Surrogate-model predictions

orthorhombic ZrPtGe(001) on tetragonal MgF2(110)
functional: estimated r2SCAN+rVV10
remark: this method failed a lab check: work of separation
separation work: 1.03 J/m2

cubic TaC(100) on α-V3S(100)
functional: estimated r2SCAN+rVV10
separation work: 2.88 J/m2

TiAl(101)/wurtzite-type GaN(10−10) interface
functional: estimated r2SCAN+rVV10
remark: this method failed its lab check
ideal work of separation (W_sep): 2.9 J/m2

orthorhombic SrSnO3(010) on orthorhombic Au2O3(110)
functional: estimated r2SCAN+rVV10
separation work: 2.52 J/m2

Fd-3m Ge(110) on P4/nmm LaOF(100)
functional: estimated r2SCAN+rVV10
separation work: 1.27 J/m2

cubic TaC(100) on cubic InSb(111)A
functional: estimated r2SCAN+rVV10
remark: this method failed a lab check: work of separation
separation work: 0.84 J/m2

CuAu(101)/anti-anatase-type Mo2N(001) interface
functional: estimated r2SCAN+rVV10
remark: this method has passed no lab check, and failed one on pairs that react
ideal work of separation (W_sep): 2.79 J/m2

α-W(110) on CsCl-type NdCd(100)
functional: estimated r2SCAN+rVV10
separation work: 3.27 J/m2

hexagonal NbSi2(10-11) on tetragonal TeO2(100)
functional: estimated r2SCAN+rVV10
remark: this method failed a lab check: work of separation
separation work: 2.05 J/m2

tetragonal Hf3Te2(001) on cubic LuRh2(111)
functional: estimated r2SCAN+rVV10
separation work: 1.38 J/m2

orthorhombic AuSn4(010) on anti-Ruddlesden-Popper Ca4P2O(001)
functional: estimated r2SCAN+rVV10
remark: this method failed a lab check: work of separation
separation work: 1.18 J/m2

α-W(100) on hexagonal Hf5Al3N(10-10)
functional: estimated r2SCAN+rVV10
separation work: 4.83 J/m2